Estimates for ideal, clean interfaces

formula & functional & remark & result \\
\hline
SrCN2(01-12) [R-3m] with a MnIr(112) [P4/mmm] overlayer & ML-estimated r2SCAN+rVV10 & this method failed a lab check: work of separation & separation work 1.55 J/m2 \\
NiSb2(010) [Pnnm] with a PrB6(111) [Pm-3m] overlayer & ML-estimated r2SCAN+rVV10 & - & separation work 0.92 J/m2 \\
YZn(110) [Pm-3m] with a Nb2B3(111) [Cmcm] overlayer & ML-estimated r2SCAN+rVV10 & - & separation work 3.03 J/m2 \\
CuZn(110) in contact with Al2O3(11−20) (corundum type) & ML-estimated r2SCAN+rVV10 & this method failed a lab check: a work of adhesion's change between two substrates & ideal work of separation (W_sep) 0.99 J/m2 \\
RbAlF4(001) [P4/mbm] with a Pd(100) [Fm-3m] overlayer & ML-estimated r2SCAN+rVV10 & this method failed a lab check: work of separation & separation work 0.17 J/m2 \\
Pa-3 PdSb2(100) on R-3m NaScO2(10-14) & ML-estimated r2SCAN+rVV10 & this method failed a lab check: work of separation & separation work 0.43 J/m2 \\
P42/mnm IrO2(110) on I41md NbP(101) & ML-estimated r2SCAN+rVV10 & - & separation work 3.19 J/m2 \\
DyH2(111) [Fm-3m] with a Nb3Au(111) [Pm-3n] overlayer & ML-estimated r2SCAN+rVV10 & - & separation work 2.51 J/m2 \\
RbTbS2(10-14) [R-3m] with a NbAu2(10-10) [P6/mmm] overlayer & ML-estimated r2SCAN+rVV10 & this method failed a lab check: work of separation & separation work 1.99 J/m2 \\
Pd2B(110) [Pnnm] with a Co(111) [Fm-3m] overlayer & ML-estimated r2SCAN+rVV10 & - & separation work 2.92 J/m2 \\
WP2(111) [Cmc2_1] with an Y2BiO2(103) [I4/mmm] overlayer & ML-estimated r2SCAN+rVV10 & - & separation work 1.54 J/m2 \\
ThN(111) [Fm-3m] with a HfW2(111) [Fd-3m] overlayer & ML-estimated r2SCAN+rVV10 & - & separation work 3.76 J/m2 \\
MgAg(110) [Pm-3m] with a HfMo2(110) [Fd-3m] overlayer & ML-estimated r2SCAN+rVV10 & - & separation work 2.94 J/m2 \\
CuZn(110) in contact with rock salt-type MgO(001) & ML-estimated r2SCAN+rVV10 & this method failed a lab check: a work of adhesion's change between two substrates & ideal work of separation (W_sep) 0.64 J/m2 \\
InSe(0001) [R3m] with a Mo3Te4(11-20) [R-3] overlayer & ML-estimated r2SCAN+rVV10 & this method failed a lab check: work of separation & separation work 0.19 J/m2 \\
ZrPtGe(001) [Pnma] with a NbP(103) [I4_1md] overlayer & ML-estimated r2SCAN+rVV10 & - & separation work 2.84 J/m2 \\
InF3(10-11) [R-3c] with a SnS(100) [Pnma] overlayer & ML-estimated r2SCAN+rVV10 & - & separation work 0.49 J/m2 \\
Pm-3m Sc3InN(100) on I4/m Ta4N5(100) & ML-estimated r2SCAN+rVV10 & - & separation work 3.69 J/m2 \\
TeO2(110) [P4_12_12] with a ZrPtGe(001) [Pnma] overlayer & ML-estimated r2SCAN+rVV10 & this method failed a lab check: work of separation & separation work 2.1 J/m2 \\
Pb(100) [Fm-3m] with a LaMg(100) [Pm-3m] overlayer & ML-estimated r2SCAN+rVV10 & - & separation work 1.71 J/m2 \\
GdTaO4(001) [P2/c] with a LaPt2(110) [Fd-3m] overlayer & ML-estimated r2SCAN+rVV10 & this method failed a lab check: work of separation & separation work 1.44 J/m2 \\
WS2(0001) [P6_3/mmc] with a Ga2AsP(100) [P-4m2] [zincblende (110)] overlayer & ML-estimated r2SCAN+rVV10 & - & separation work 0.26 J/m2 \\
V3Sb(111) [Pm-3n] with a Mo3Si(111) [Pm-3n] overlayer & ML-estimated r2SCAN+rVV10 & - & separation work 5.41 J/m2 \\
Ga(010) in contact with FeB-type ZrSi(210) & ML-estimated r2SCAN+rVV10 & this method has passed no lab check, and failed one on pairs that react & ideal work of separation (W_sep) 2.05 J/m2 \\